Estimates, from a fitted model

For each compound: ML-estimated band gap [eV]; ML-estimated thermal conductivity κ [W/(m K)]; ML-estimated Young's modulus [GPa]; ML-estimated volume per atom [Å³]
Ag2GeS2Te [Cmc2_1, #36] is 1.3, 0.273, 37.4, 24.5
Ag2Te0.94S0.06 is 0.22, 0.261, 35.2, 22.8
Pd0.3Pt0.7Se2 is 0.76, 3.98, 69, 20.4
Mo0.97Ir0.03O3 [R-3c, #167] is 2.3, 5.8, 97, 13.41
NaRu(MoO4)2 is 1.6, 2.17, 70, 13.98
Ho0.02Zn2Ge0.98Se4 is 2.1, 2.23, 60, 24.1
AlP0.44Sb0.56 is 1.8, 15.6, 94, 24.8
Sr2Cl0.15Br1.85O is 5.0, 1.34, 43.6, 26.5
La4AsClO8 [P2_1/c, #14] is 4.7, 1.82, 111, 16.47
Sn2SbS0.25Se1.75I3 is 1.5, 0.433, 24.8, 34.0
K2NiCu2S4 is 0.9, 1.30, 41.8, 20.9
BeMgSe2 is 4.3, 8.6, 72, 21.0
NaCoP2O7 is 2.9, 3.20, 102, 11.61
Ga2NiSnCl12 is 3.2, 0.92, 18.5, 27.1
Ba3Nd(LaO3)3 is 4.7, 1.14, 116, 18.56
In10Se14O is 1.6, 1.17, 38.0, 27.6